* orthorhombic Mg4Fe9Cu2Ag3Al10 in Pmmm: ML-r2SCAN+rVV10 elastic modulus 151 GPa
* hexagonal PuIr2 in P6/mmm: ML-r²SCAN elastic modulus 169 GPa
* tetragonal ZrNi2Ir in P4/nmm: ML-PBEsol elastic modulus 241 GPa
* trigonal Ca3C3Se in P3m1: ML-r2SCAN+rVV10 elastic modulus 71 GPa
* tetragonal LaYTi in P4/nmm: ML-r²SCAN elastic modulus 53 GPa
* rhombohedral BaTeO3 in R3m: ML-r²SCAN elastic modulus 52 GPa
* tetragonal GdHf2TaV2C5 in I4/m: ML-r²SCAN elastic modulus 338 GPa
* tetragonal La3Al4P4F2 in I4/mmm: ML-r²SCAN elastic modulus 99 GPa
* hexagonal Sr10Be20Al15Cu9Si6 in P-62m: ML-r²SCAN elastic modulus 135 GPa
* trigonal Y6In2Se3O8 in P-3m1: ML-r²SCAN elastic modulus 112 GPa
* tetragonal Nb5S2 in I4/mmm: ML-r2SCAN+rVV10 elastic modulus 117 GPa
* trigonal AgHf3O6 in P-3m1: ML-r2SCAN+rVV10 elastic modulus 111 GPa
* cubic LiZn in Fd-3m: ML-r²SCAN elastic modulus 71 GPa
* tetragonal V8Rh in I4/mmm: ML-r²SCAN elastic modulus 143 GPa
* tetragonal Nb2V3Zn in P4/mmm: ML-r²SCAN elastic modulus 134 GPa
* orthorhombic ZnSnBi14 in Pnma: ML-r²SCAN elastic modulus 27.8 GPa